Estimates, from a fitted model

# ML-estimated H_V [gigapascals]; ML-estimated volume modulus [GPa]; ML-estimated Debye temperature [K]
SrLi2Si (strontium lithium silicide) is 2.42, 33, 359
barium holmium tantalate (Ba2HoTaO6) is 8.2, 160, 427
GdCo6 intermetallic is 3.67, 130, 348
Nb3Ge0.7Mg0.3 is 8.8, 170, 300
Nb5Rh3 intermetallic is 5.9, 230, 315
WAl3 intermetallic is 5.2, 150, 506
BaTi2Co2Yb2As4 is 5.3, 70, 252
Nb6FeCo3TeSe18 is 3.09, 50, 218
Ni0.32Mg0.08Fe0.4Cr0.2 intermetallic is 2.83, 140, 415
Re3Ge is 10.0, 300, 291
Ta4InC3 (tantalum indium carbide) (No. 194) is 5.9, 240, 404
BaCuPS3 is 2.20, 41, 255
TmAl2Co3 intermetallic is 7.5, 140, 447
CuNi2S3 (copper nickel sulfide) is 2.24, 100, 325
silicon monofluoride (SiF) (No. 63) is 4.31, 25, 334
AgCd3AlS5 is 1.92, 60, 230
Ce0.03Yb0.97 (Fm-3m) is 0.245, 17, 115
Hf0.8Zr0.2Rh intermetallic is 3.85, 170, 226
EuMn2Si2 (europium manganese silicide) is 6.9, 74, 390
Ga0.3Al0.7P (gallium aluminum phosphide) is 7.5, 90, 491
Li8Pb1.5Pt1.5 intermetallic is 2.26, 37, 236
AlTcSO7F2 is 4.90, 31, 371
Gd2Cr3 is 3.08, 64, 251
Y7Au10 intermetallic (No. 64) is 3.35, 100, 187